| Formula | Theory | Remark | Electron Schottky barrier [eV] |
|---|---|---|---|
| NbIr3 contact on SiGe(110) | ML-r2SCAN with HSE06 band edges | this method failed a lab check | 0.72 |
| YRh5 contact on In2AsP(001) | ML-r2SCAN with HSE06 band edges | this method failed a lab check | -0.11 |
| Au2Bi on ZnS(001) | ML-r2SCAN with HSE06 band edges | this method failed a lab check | 1.66 |
| Ni2Si contact on AlGaN2(000-1) | ML-r2SCAN with HSE06 band edges | this method failed a lab check | 1.82 |
| La3In contact on ZnTe(001) | ML-r2SCAN with HSE06 band edges | this method failed a lab check | 0.47 |
| TaMoN contact on 4H-SiC(000-1) | ML-r2SCAN with HSE06 band edges | this method failed a lab check | 1.27 |
| Ca2N contact on SiGe(110) | ML-r2SCAN with HSE06 band edges | this method failed a lab check | 0.75 |
| TaNi3 contact on InAlAs2(001) | ML-r2SCAN with HSE06 band edges | this method failed a lab check | 0.65 |
| HfRh3 on c-BN(001) | ML-r2SCAN with HSE06 band edges | this method failed a lab check | 3.51 |
| Ta2Si on AlGaAs2(110) | ML-r2SCAN with HSE06 band edges | this method failed a lab check | 0.74 |
| NbIr3 contact on α-Ga2O3(0001) | ML-r2SCAN with HSE06 band edges | this method failed a lab check | 0.96 |
| Pt3Te4 contact on InGaP2(001) | ML-r2SCAN with HSE06 band edges | this method failed a lab check | 1.13 |
| YTe contact on GaSb(001) | ML-r2SCAN with HSE06 band edges | this method failed a lab check | 0.34 |
| Ta2Ni contact on AlGaN2(10-10) | ML-r2SCAN with HSE06 band edges | this method failed a lab check | 1.54 |
| YPt2 contact on InAlAs2(001) | ML-r2SCAN with HSE06 band edges | this method failed a lab check | 0.33 |
| Li on 6H-SiC(000-1) | ML-r2SCAN with HSE06 band edges | this method failed a lab check | 2.11 |